Estimates for ideal, clean interfaces

NiSb (0001) with an IrO2 (101) overlayer was studied in surrogate r2SCAN+rVV10, where its work of separation equals 2.7 J/m².
Within surrogate r2SCAN+rVV10, LaTaO4 (100) with a Co2MnSi (110) overlayer (remark: this method failed a lab check: work of separation) is found to have a work of separation of 1.1 J/m².
CaMg2N2 (0001) with a Ni3N (0001) overlayer was studied in surrogate r2SCAN+rVV10 (remark: this method failed a lab check: work of separation), where its work of separation equals 1.8 J/m².
Li2S (111) with a Ni3Ge (110) overlayer was studied in surrogate r2SCAN+rVV10 (remark: this method failed a lab check: work of separation), where its work of separation equals 1.8 J/m².
Cu3Au (111)/Ta-terminated CuAl2-structured Ta2B (001) was studied in surrogate r2SCAN+rVV10 (remark: this method has passed no lab check, and failed one on pairs that react), where its work of separation equals 4 J/m².
V (110)/TaN (001) (rock salt type) was studied in surrogate r2SCAN+rVV10 (remark: this method has passed no lab check, and failed one on pairs that react), where its work of separation equals 3.9 J/m².
Within surrogate r2SCAN+rVV10, fcc Co (110) with a Fe (111) overlayer is found to have a work of separation of 5.3 J/m².
Pm-3m LuPd(110) on Pm-3m RuAl(110) was studied in surrogate r2SCAN+rVV10, where its work of separation equals 3.5 J/m².
bcc W (110) with a Co2MnSn (100) overlayer was studied in surrogate r2SCAN+rVV10, where its work of separation equals 5.3 J/m².
Within surrogate r2SCAN+rVV10, Pm-3m NdHg(111) on P-6m2 LiPd(0001) is found to have a work of separation of 2.6 J/m².
Within surrogate r2SCAN+rVV10, AcH2 (111) with a Hf2Ge (112) overlayer is found to have a work of separation of 1.9 J/m².
Within surrogate r2SCAN+rVV10, Co2MnSi (111) with an Ag (111) overlayer is found to have a work of separation of 2.7 J/m².